Surrogate-model predictions

compound  symmetry  case  theory  remark  result
rutile O$_2$Ti  -  Al$_{\mathrm{Ti}}$–Hf$_{\mathrm{Ti}}$  estimated HSE06  shallow levels aren't counted  trap level E$_t$ − E$_v$ (+1/0) 0.35 eV
diamond-cubic Ge  Fd-3m, #227  Te$_{\mathrm{Ge}}$–V$_{\mathrm{Ge}}$  ML-HSE06  shallow levels aren't counted  trap level E$_t$ − E$_v$ (0/-1) 0.23 eV
cubic GaP  -  N$_{\mathrm{P}}$–C$_{\mathrm{i}}$  ML-predicted HSE06  shallow levels aren't counted  trap level E$_t$ − E$_v$ (0/-1) 1.63 eV
hexagonal GaN  -  K$_{\mathrm{Ga}}$–Sn$_{\mathrm{Ga}}$  ML-estimated HSE06  shallow levels aren't counted  trap level E$_t$ − E$_v$ (0/-1) 1.02 eV
3C-CSi  F-43m, #216  S$_{\mathrm{C}}$–S$_{\mathrm{C}}$  ML-predicted HSE06  shallow levels aren't counted  trap level E$_t$ − E$_v$ (+4/+3) 1.68 eV
molybdenite (MoS$_2$)  P6$_3$/mmc, #194  Cl$_{\mathrm{S}}$–F$_{\mathrm{i}}$  ML-HSE06  shallow levels aren't counted  trap level E$_t$ − E$_v$ (0/-1) 1.36 eV
diamond (C)  -  V$_{\mathrm{C}}$–K$_{\mathrm{i}}$  estimated HSE06  shallow levels aren't counted  trap level E$_t$ − E$_v$ (0/-1) 2.46 eV
bixbyite In$_2$O$_3$  Ia-3, #206  Ba$_{\mathrm{In}}$–Mg$_{\mathrm{In}}$  surrogate HSE06  shallow levels aren't counted  trap level E$_t$ − E$_v$ (-1/-2) 1.58 eV